The following values are all machine-learning estimates of the named functional's results, rather than calculations or measurements. Some random noise has been added.

Property: relaxed work of adhesion; system: the Ni(111)/TaN(001) (rock salt type) interface with sulfur at a dose of 7.3e14 cm^-2 (remark: not checked against measurements); ML-r²SCAN value: about 1.3 J/m².
The ML-r²SCAN result for the interfacial work of separation (both surfaces relaxed, impurity retained by the one that binds it more strongly) of Bi(0001) in contact with rhombohedral oxyfluoride-structured YOF(0001) across an interface containing fluorine at a dose of 9.8e14 cm^-2 (remark: not checked against measurements) is 0.2 J/m².
For the Zn-S pair (Znᵢ–Sᵢ) in 4H-SiC, we find the ML-HSE06 E_b (neutral pair from neutral constituents, positive = bound) to be 2.9 eV.
The ML-r²SCAN relaxed separation work for the W(110)/B-terminated aluminium diboride-structured HfB2(0001) interface with sulfur at 0.42 monolayer coverage (remark: not checked against measurements) is 0.0 J/m².
